cubic Sr5Ir6O18(211) surface (Im-3) by ML-r2SCAN → work function φ 4.61 eV
monoclinic Li2As7Te12(130) surface (C2/m) by ML-r2SCAN → work function φ 4.92 eV
glassy Fe53Nb8P21W18 by ML-r2SCAN (remark: a learned potential made the glass) → mass density 9.81 g/cc
InSb0.3125P0.6875/GaSb interface grown on ZnTe(001) by ML-HSE06+SOC (remark: this method failed a lab check) → barrier height for electrons going from the first layer to the second layer 0.56 eV
tetragonal Ba2Pd4ZnSb3 (P-4m2) by ML-r2SCAN → predicted band gap 0.00 eV
amorphous Si85La8P7 oxide by ML-r2SCAN+rVV10 (remark: a learned potential made the glass) → modulus of elasticity in tension 63 GPa
YAs on 4H-SiC(0001) by ML-r2SCAN with HSE06 band edges (remark: this method failed a lab check) → electron barrier height 1.62 eV
orthorhombic Cs2PaAgGeSe4 (Pnma) by ML-r2SCAN+rVV10 → m_e* 7.6 m0